Surrogate-model predictions

{"formula": "4H-SiC", "sg": "P63mc", "case": "Al_Si-N_i complex", "xc": "ML-HSE06", "pair binding energy at total charge 0 [eV]": 1.03}
{"formula": "monoclinic ZrO2", "sg": "P21/c", "case": "vacant O site next to a V_O vacancy", "xc": "estimated HSE06", "complex binding energy for total charge +3 [eV]": -0.24}
{"formula": "α-Al2O3", "sg": "R-3c", "case": "Y on Al's site next to interstitial C", "xc": "ML-predicted HSE06", "remark": "shallow levels aren't counted", "transition level above valence band (-1/-2) [eV]": 5.48}
{"formula": "β-Ga2O3", "case": "Sr on Ga's site next to Ta on Ga's site", "xc": "ML-estimated HSE06", "remark": "shallow levels aren't counted", "+2/+1 level relative to the VBM [eV]": 0.32}
{"formula": "diamond cubic Si", "case": "Ge_Si-V_Si pair", "xc": "ML-HSE06", "binding energy (positive if they attract) (Ge_Si(0) + v_Si(-1) → Ge_Si–v_Si(-1)) [eV]": 0.44}
{"formula": "zinc-blende AlAs", "sg": "F-43m", "case": "Ga-on-Al substitution and the K interstitial side by side", "xc": "ML-predicted HSE06", "binding energy (positive if they attract) (Fermi level at mid-gap) [eV]": 0.09}
{"formula": "HfO2", "sg": "Pca21", "case": "In on Hf's site next to Ti on Hf's site", "xc": "ML-estimated HSE06", "remark": "shallow levels aren't counted", "ε(-2/-3) above the valence band maximum [eV]": 5.35}
{"formula": "diamond (C)", "case": "In on C's site next to Sn on C's site", "xc": "estimated HSE06", "remark": "shallow levels aren't counted", "E(+1/0) − E_VBM [eV]": 3.01}
{"formula": "rutile GeO2", "case": "Al_Ge-F_i pair", "xc": "ML-estimated HSE06", "binding energy (positive if they attract) (Al_Ge(0) + F_i(+1) → Al_Ge–F_i(+1)) [eV]": 0.93}
{"formula": "CdTe", "sg": "F-43m", "case": "vacancy-mediated titanium diffusion, zinc-blende, on Cd's site, paired with a vacancy of Cd, charge -3", "xc": "estimated r2SCAN", "rate-limiting migration barrier [eV]": 1.34}
{"formula": "GaInO4Zn", "sg": "P2/m", "case": "vanadium interstitial neighboring a Mg atom occupying a Zn lattice site, an ordered alloy", "xc": "ML-HSE06", "Eb (Fermi level at the valence band maximum, energy cost of separating the pair) [eV]": 0.02}
{"formula": "SiGe, ordered as zinc blende (the real alloy is random)", "case": "Se on Si's site next to interstitial F", "xc": "ML-HSE06", "remark": "shallow levels aren't counted", "depth of the 0/-1 level below the CBM [eV]": 0.14}
{"formula": "HfZrO4", "sg": "Pc", "case": "F on O's site next to interstitial Fe, an ordered alloy", "xc": "ML-predicted HSE06", "stabilization energy of the pair in F_O(+1) + Fe_i(+3) → F_O–Fe_i(+4) [eV]": -0.48}
{"formula": "diamond-cubic Ge", "sg": "Fd-3m", "case": "nearest-neighbor pair of Te replacing a Ge atom and Si in place of one Ge atom", "xc": "ML-HSE06", "binding energy (Fermi level at the valence band's top) [eV]": -0.08}
{"formula": "CaF2", "sg": "Fm-3m", "case": "Cl on F's site next to Sb on Ca's site", "xc": "ML-HSE06", "remark": "shallow levels aren't counted", "-1/-2 ionization level above the VBM [eV]": 8.61}
{"formula": "zinc-blende InP", "case": "complex of substitutional Nb on the In site and one Si atom in place of a host In atom at nearest-neighbour separation", "xc": "ML-estimated HSE06", "remark": "shallow levels aren't counted", "+2/+1 thermodynamic level (from VBM) [eV]": 0.73}
{"formula": "α-quartz SiO2", "case": "Na_Si-K_i complex", "xc": "ML-estimated HSE06", "remark": "shallow levels aren't counted", "transition level above valence band (-1/-2) [eV]": 3.81}
{"formula": "wurtzite GaN", "case": "Na substituting for Ga next to Ge occupying one Ga site", "xc": "surrogate HSE06", "binding energy (positive if they attract) (Ge_Ga(+1) + Na_Ga(-1) → Ge_Ga–Na_Ga(0)) [eV]": 0.7}
{"formula": "tetragonal SrTiO3", "case": "Hf on Ti's site next to interstitial Na", "xc": "ML-HSE06", "binding energy for all-neutral constituents [eV]": -0.18}
{"formula": "TiO2", "case": "interstitial As atoms, q = +1, rutile", "xc": "estimated r2SCAN", "activation energy for migration [eV]": 0.74}
{"formula": "wurtzite AlN", "case": "strontium replacing an aluminum atom beside calcium substituting for aluminum", "xc": "ML-predicted HSE06", "remark": "shallow levels aren't counted", "ε(-1/-2) above the valence band maximum [eV]": 1.92}
{"formula": "TaN", "sg": "P-6m2", "case": "Mo_N–V_N complex, WC-type", "xc": "ML-estimated r2SCAN", "rate-limiting migration barrier [eV]": 4.93}
{"formula": "cubic Sc2O3", "case": "single Cl interstitial and H at an interstitial site side by side", "xc": "ML-HSE06", "remark": "shallow levels aren't counted", "(+1/0) level measured from the valence band maximum [eV]": 3.33}
{"formula": "zircon, ZrSiO4", "case": "complex of substitutional F on the O sublattice and a Zn atom occupying a Zr site", "xc": "ML-HSE06", "binding energy (attraction positive) for F_O(-1) + Zn_Zr(-2) → F_O–Zn_Zr(-3) [eV]": -0.15}
{"formula": "zinc-blende GaAs", "case": "F on the As sublattice and I substituting for As side by side", "xc": "ML-estimated HSE06", "remark": "shallow levels aren't counted", "E(+4/+2) − E_VBM [eV]": 0.03}
{"formula": "c-In2O3", "case": "Ca_In substitution next to an oxygen atom at an interstitial site", "xc": "ML-HSE06", "remark": "shallow levels aren't counted", "position of the +2/+1 level above the VBM [eV]": 0.18}
{"formula": "β-Si3N4", "case": "substitutional Sc on the Si site as a nearest neighbour of the Ge-on-Si substitution", "xc": "ML-HSE06", "remark": "shallow levels aren't counted", "transition level below conduction band (+1/0) [eV]": 5.73}
{"formula": "2H-MoS2", "sg": "P63/mmc", "case": "O_S-Sn_Mo pair", "xc": "ML-HSE06", "remark": "shallow levels aren't counted", "ε(-1/-2) − E_V [eV]": 0.66}
{"formula": "bulk hexagonal BN", "case": "bromine replacing a nitrogen atom paired with hafnium in place of one boron atom", "xc": "ML-HSE06", "remark": "shallow levels aren't counted", "E(+1/0) − E_VBM [eV]": 4.37}
{"formula": "ZnTe", "case": "interstitial Al atom with charge +1, zinc-blende", "xc": "ML-predicted r2SCAN", "hopping barrier for long-range diffusion [eV]": 1.01}